formula  space group  system  functional  remark  transition level above valence band (0/-1) [eV]
monoclinic Mg2Ge3O8  C2/m  carbon on the oxygen site  ML-hybrid DFT (HSE06)  further charges may be stable  3.20
Mg2InAsN4  Pmn21  Te on In's site  ML-r2SCAN with HSE06 band edges  further charges may be stable  2.88
rhombohedral Y6SeO12  R-3  native oxygen interstitial  ML-r2SCAN with HSE06 band edges  further charges may be stable  2.05
MgTa2O6  Pbcn  interstitial Ta  ML-hybrid DFT (HSE06)  further charges may be stable  4.77